Surrogate-model predictions for materials that may not exist

We ran ML-DFT (r2SCAN) on Ho₂OS₂(100) [P2₁/c] (from the bulk band edges) (remark: 4f levels left out) and found that its VBM depth below vacuum is 5.32 eV.
We ran ML-DFT (r2SCAN) on the (0001) surface of Fe2(P2O7)Cl2 [P-3] (from the bulk band edges) and found that its VBM depth below vacuum is 8.32 eV.
We ran ML-r²SCAN+rVV10 on GaCa₄LiAs₄(302̄) [Cm] (from the bulk band edges) and found that its VBM depth below vacuum is 3.41 eV.
When RuTmBa₂O₆(110) [Fm3̄m] (from the bulk band edges) is calculated with ML-hybrid DFT (HSE06) (remark: 4f levels left out), the VBM depth below vacuum is 6.34 eV.
We ran ML-hybrid DFT (HSE06) on the (10-14) surface of YZnPO [R-3m] (from the bulk band edges) and found that its VBM depth below vacuum is 4.41 eV.
We ran ML-r²SCAN+U on the (0001) surface of Cu2GaCrO4 [P-3m1] (from the bulk band edges) and found that its VBM depth below vacuum is 4.63 eV.
When the (100) surface of CaMo2TeO9 [P21] (from the bulk band edges) is calculated with ML-DFT (r2SCAN), the VBM depth below vacuum is 8.34 eV.
When P₂Te₉(010) [C2/c] (from the bulk band edges) is calculated with ML-r²SCAN+rVV10, the VBM depth below vacuum is 5.02 eV.
When trigonal Co₃B₇O₁₃Cl boracite(112̄3) (from the bulk band edges) is calculated with ML-DFT (r2SCAN), the VBM depth below vacuum is 6.90 eV.
When magnesium orthoarsenate(101̄1) [R3̄m] (from the bulk band edges) is calculated with ML-DFT (r2SCAN), the VBM depth below vacuum is 7.07 eV.
When C₁₄H₁₇N₃O₄S(101) [P1̄] (from the bulk band edges) is calculated with ML-r²SCAN+rVV10, the VBM depth below vacuum is 5.59 eV.
We ran ML-r²SCAN+rVV10 on C₁₆H₁₁F₃N₂O₃(212) [P1̄] (from the bulk band edges) and found that its VBM depth below vacuum is 5.79 eV.
When Te₂Pd₃Se₈(100) [Pbam] (from the bulk band edges) is calculated with ML-hybrid DFT (HSE06), the VBM depth below vacuum is 5.58 eV.
When AgYCaTe₂S(111) [Cmcm] (from the bulk band edges) is calculated with ML-r²SCAN+rVV10, the VBM depth below vacuum is 5.04 eV.
When luzonite-type In₀.₂₅Ga₀.₇₅As(110) (from the bulk band edges) is calculated with ML-hybrid DFT (HSE06), the VBM depth below vacuum is 5.25 eV.
We ran ML-hybrid DFT (HSE06) on praseodymium oxyselenide(0001) [P3̄m1] (from the bulk band edges) (remark: 4f levels left out) and found that its VBM depth below vacuum is 5.04 eV.
We ran ML-DFT (r2SCAN) on InAgP₄S₆(0001) [P3] (from the bulk band edges) and found that its VBM depth below vacuum is 5.75 eV.
When Ti₈NiO₁₈(312̄) [C2/m] (from the bulk band edges) is calculated with ML-DFT (r2SCAN), the VBM depth below vacuum is 7.29 eV.
When MnMgTeO₆(0001) [P312] (from the bulk band edges) is calculated with ML-r²SCAN+U, the VBM depth below vacuum is 8.10 eV.
When ordered Mg₀.₂₅Hg₀.₇₅S(101) [I4̄2m] (from the bulk band edges) is calculated with ML-hybrid DFT (HSE06), the VBM depth below vacuum is 6.57 eV.
When AgDyBaSe₃(001) [Cmcm] (from the bulk band edges) is calculated with ML-r²SCAN+rVV10 (remark: 4f levels left out), the VBM depth below vacuum is 4.70 eV.
When ZrMg₂O₄(110) [P4₁22] (from the bulk band edges) is calculated with ML-DFT (r2SCAN), the VBM depth below vacuum is 6.35 eV.
We ran ML-hybrid DFT (HSE06) on C₁₁H₁₀N₂O₂(001) [P1] (from the bulk band edges) and found that its VBM depth below vacuum is 5.80 eV.
We ran ML-hybrid DFT (HSE06) on the (100) surface of Na2PbPuS4 [P2/m] (from the bulk band edges) and found that its VBM depth below vacuum is 4.86 eV.
When CsSmO₂(011̄5) [R3̄m] (from the bulk band edges) is calculated with ML-DFT (r2SCAN) (remark: 4f levels left out), the VBM depth below vacuum is 3.39 eV.
When sodium lanthanum disulfide(0001) [R3̄m] (from the bulk band edges) is calculated with ML-DFT (r2SCAN), the VBM depth below vacuum is 4.19 eV.
When the (100) surface of K2ScF5 [C2/m] (from the bulk band edges) is calculated with ML-DFT (r2SCAN), the VBM depth below vacuum is 7.19 eV.
When the (0001) surface of ZrCr2O8 [P-31c] (from the bulk band edges) is calculated with ML-r²SCAN+rVV10, the VBM depth below vacuum is 9.00 eV.
We ran ML-hybrid DFT (HSE06) on cadmium metatantalate(100) [Imm2] (from the bulk band edges) and found that its VBM depth below vacuum is 7.96 eV.
We ran ML-DFT (r2SCAN) on the (010) surface of Na2ReO3 [P21/m] (from the bulk band edges) and found that its VBM depth below vacuum is 3.14 eV.
When rubidium strontium orthophosphate(211) [Pnma] (from the bulk band edges) is calculated with ML-hybrid DFT (HSE06), the VBM depth below vacuum is 7.03 eV.
We ran ML-r²SCAN+rVV10 on CuPSe₄(001) [C2/c] (from the bulk band edges) and found that its VBM depth below vacuum is 5.44 eV.